Estimates, from a fitted model

Columns: ML-estimated Young modulus [GPa]; ML-estimated total thermal conductivity [W/(m K)]; ML-estimated Debye temperature [kelvin]
Fm-3m ZrNbMoTiVC5 448 15.5 736
P4bm SrNdCuO2(BO3) 157 4.06 435
Mo2O 223 17.6 398
C2/m Tm2Zr2O7 231 1.89 509
Ti2.9Hf0.1Al1.1C1.8 287 30.7 710
AsHg3IO4 43.8 0.88 160
Er2SrN 63 14.1 207
CuSn2 81 41.3 231
NiGe2Mo2 246 6.6 420
Zr3SiC2 298 27.8 595
Mg2.99Tm0.01S1.5Bi0.5 66 2.15 310
MoCoY2 78 5.3 252
Mn2.42Fe0.58Sn 121 4.13 307
LuCo2Ge2 181 27.5 349
Y2SrAl2S7 69 1.08 320
NiC4I3N5 21.1 3.08 172
Mg2BC2N5 85 7.9 534
PbNb2Ti2O11 174 1.76 464
ZrPb2 93 14.6 195
Ti2AlC0.1N0.9 284 29.1 734
Rb2NaS 10.2 10.9 135
Hf0.09Ti0.91 119 16.0 346
SiTaNi 296 10.1 412
FFeSn 81 9.5 271
Sc3Ti2AlSi9 209 20.3 612
Nb0.17Co2.83 213 36.0 440
Pr2Zr2Se7 80 0.85 242
SbMn2TaO8 217 3.93 496
BGeMo 363 22.2 575
Ni2Pb3 72 19.0 174
Tb2Mn3Cu9Ga7 145 16.9 341
Fm-3m Ti0.9Al0.1N 454 35.1 860